Surrogate-model predictions

YScO<sub>3</sub>(110) covered by Pd<sub>2</sub>Si(11-21); estimated r²SCAN+rVV10 (remark: this method failed a lab check: work of separation); ideal work of separation 1.42 J/m²